Machine-learning estimates for real and hypothetical materials (not first-principles results):

| formula | space group | method | remark | result |
|---|---|---|---|---|
| Nb2SnS3 | Pm | ML-r2SCAN+rVV10 | - | modulus of elasticity in shear 38.6 GPa |
| C16H14N2O4 | P-1 | ML-r2SCAN+rVV10 | - | effective mass of electrons 5.3 m_e |
| Ba3Er2Cu2PtO10 | C2/m | ML-r2SCAN meta-GGA | without LO-TO splitting | highest Γ-point phonon frequency 645 cm-1 |
| a-CaO-La2O3 (molar ratio 79.5:20.5) | - | ML-r2SCAN meta-GGA | a learned potential made the glass | dielectric constant κ (static) 18.1 |